{"compound": "Ta4CuSi", "space_group": "P4/mcc", "system": "(100)-oriented surface", "method": "ML-RPBE", "H adsorption energy (RPBE) [eV]": -0.83}
{"compound": "Fd-3m YNi2(100) on C2/m CoGe(110)", "method": "ML-r2SCAN+rVV10", "remark": "this method failed a lab check", "W_sep [J m-2]": 3.67}